Rough figures, taken from calculations and perturbed at random

According to approximate HSE06, a Ti_Al substitution beside germanium in place of one aluminum atom in alpha-Al2O3 in R-3c has a fixed-charge binding energy for Ge_Al(-1) + Ti_Al(-1) → Ge_Al–Ti_Al(-2) of -0.2 eV.